These calculated values have been blurred a little, so none is exact

Task: estimate the approximate HSE result for F substituting for O paired with a vacancy on the O sublattice in c-indium oxide.
Answer: E_bind for (F_O–V_O)• from F_O• + V_O• + e⁻ (> 0 is attractive) 0.05 eV

Q: What does approximate HSE give for Al substituting for Hf paired with Y substituting for Hf in HfO₂ (hafnium oxide) (Pca2₁)?
A: The E_bind for (Al_Hf–Y_Hf)× from Al_Hf× + Y_Hf× (> 0 is attractive) is 1.51 eV.

Q: What does approximate HSE give for N substituting for As paired with a vacancy on the As sublattice in GaAs (gallium arsenide) (remark: N_As–v_As can rearrange into a lower defect; v_As can rearrange into a lower defect)?
A: The E_bind for (N_As–V_As)′ from N_As× + V_As′ (> 0 is attractive) is 0.16 eV.

Task: estimate the approximate HSE result for Li substituting for Ga paired with a vacancy on the N sublattice in GaN (gallium nitride).
Answer: E_bind for (Li_Ga–V_N)• from Li_Ga× + V_N• (> 0 is attractive) 2.45 eV

Q: What does approximate HSE give for a vacancy of O next to interstitial H in monoclinic ZrO2 (P21/c)?
A: The E_bind for (V_O–Hᵢ)′ from V_O× + Hᵢ′ (> 0 is attractive) is 0.87 eV.

Task: estimate the approximate HSE result for C on Si's site next to interstitial F in diamond cubic Si (Fd-3m).
Answer: E_bind for neutral defects (> 0 is attractive) 0.37 eV

Task: estimate the approximate HSE result for N on O's site next to Y on Al's site in alpha-Al2O3 (R-3c).
Answer: E_bind for (N_O–Y_Al)• from N_O• + Y_Al× (> 0 is attractive) 0.7 eV

Q: What does approximate HSE give for Al on Si's site next to F on O's site in alpha-quartz SiO2 (P3221)?
A: The E_bind for (Al_Si–F_O)× from Al_Si′ + F_O• (> 0 is attractive) is 2.26 eV.

Q: What does approximate HSE give for a Bi substitutional paired with a Bi substitutional in Ge (germanium)?
A: The E_bind for neutral defects (> 0 is attractive) is -0.17 eV.

Task: estimate the approximate HSE result for Ge substituting for Ga paired with N substituting for O in β-gallium oxide.
Answer: E_bind for neutral defects (> 0 is attractive) 1.86 eV

Task: estimate the approximate HSE result for Nb substituting for Mo paired with P substituting for S in molybdenite (molybdenum disulfide) (P6₃/mmc).
Answer: E_bind for neutral defects (> 0 is attractive) -0.44 eV

Q: What does approximate HSE give for Mg substituting for Si paired with Ti substituting for Si in 4H-silicon carbide?
A: The E_bind for (Mg_Si–Ti_Si)× from Mg_Si× + Ti_Si× (> 0 is attractive) is 0.1 eV.

Task: estimate the approximate HSE result for Si substituting for Y paired with Si substituting for Y in cubic yttrium oxide (remark: the host may rearrange around Si_Y–Si_Y(0)).
Answer: E_bind for neutral defects (> 0 is attractive) 2.45 eV

Task: estimate the approximate HSE result for Si substituting for La paired with Zr substituting for La in A-lanthanum oxide.
Answer: E_bind for (Si_La–Zr_La)•• from Si_La• + Zr_La• (> 0 is attractive) 0.42 eV

Task: estimate the approximate HSE result for La on Hf's site next to interstitial H in HfSiO4 (I41/amd).
Answer: E_bind for (La_Hf–Hᵢ)• from La_Hf× + Hᵢ• (> 0 is attractive) -0.31 eV

Q: What does approximate HSE give for a vacancy on the Zn sublattice paired with H at an interstitial site in ZnO (zinc oxide)?
A: The E_bind for (V_Zn–Hᵢ)′ from V_Zn′′ + Hᵢ• (> 0 is attractive) is 2.74 eV.

Task: estimate the approximate HSE result for Al substituting for Hf paired with Mg substituting for Hf in HfZrO₄ (HZO) (Pc) (chemically ordered alloy).
Answer: E_bind for EF = Ev + Eg/2 (> 0 is attractive) -0.19 eV

Q: What does approximate HSE give for Cl on S's site next to O on S's site in 2H-WS2 (P63/mmc)?
A: The E_bind for n-type limit, EF = Ec (> 0 is attractive) is -0.02 eV.

Task: estimate the approximate HSE result for C on N's site next to a vacancy of N in h-BN (P63/mmc) (remark: C_N–v_N(0) has rearranged away from the named sites).
Answer: E_bind for neutral defects (> 0 is attractive) 2.88 eV